Neural-network predictions for real and hypothetical materials (not first-principles results).

We ran ML-r²SCAN on CoNiRhSi2 (space group P3m1) and found that its predicted bandgap is 0.00 eV.

When 12L-perovskite Ba₄CeIr₃O₁₂ is calculated with ML-r²SCAN, the predicted bandgap is 0.08 eV.

We ran ML-r²SCAN on MoLi2C2 (space group Cmcm) and found that its predicted bandgap is 0.00 eV.

We ran ML-r²SCAN on Au₅Ba₆Ge (space group Cmmm, No. 65) and found that its predicted bandgap is 0.00 eV.

When VAu5BeSb3 (space group Pmm2) is calculated with ML-r2SCAN+rVV10, the predicted bandgap is 0.00 eV.

We ran ML-r²SCAN on VPO5 (space group C2/c) and found that its predicted bandgap is 1.60 eV.

When Al₈MgNi₆ (space group Pm, No. 6) is calculated with ML-r²SCAN, the predicted bandgap is 0.00 eV.

When Ag₂O₃PRbSe (space group Cm, No. 8) is calculated with ML-r²SCAN, the predicted bandgap is 1.41 eV.